Surrogate-model predictions for known or invented materials (not first-principles results).

With ML-r2SCAN+rVV10 with HSE06 band edges, we obtain for CuZn(110) in contact with orthorhombic perovskite-type YAlO<sub>3</sub>(100) an electron barrier of 3.28 eV.

With ML-r2SCAN+rVV10 with HSE06 band edges, we obtain for Co(0001) in contact with rhombohedral perovskite-type LaAlO<sub>3</sub>(11−20) an electron barrier of 1.56 eV.

With ML-r2SCAN+rVV10 with HSE06 band edges, we obtain for Cr(110) in contact with orthorhombic perovskite-type LaScO<sub>3</sub>(100) an electron barrier of 1.45 eV.

With ML-r2SCAN+rVV10 with HSE06 band edges, we obtain for Na(110) in contact with wurtzite-type AlN(10−10) an electron barrier of 2.50 eV.

Calculations on Zn(0001) in contact with spinel-type ZnAl<sub>2</sub>O<sub>4</sub>(001) with ML-r2SCAN+rVV10 with HSE06 band edges yield an electron barrier of 2.36 eV.

Calculations on Ni(001) in contact with wolframite-type MgWO<sub>4</sub>(−111) with ML-r2SCAN+rVV10 with HSE06 band edges yield an electron barrier of 0.94 eV.

Calculations on Ce(001) in contact with rock salt-type LiCl(110) with ML-r2SCAN+rVV10 with HSE06 band edges yield an electron barrier of 2.33 eV.

Calculations on Tl(0001) in contact with rhombohedral trifluoride-type AlF<sub>3</sub>(11−20) with ML-r2SCAN+rVV10 with HSE06 band edges yield an electron barrier of 1.03 eV.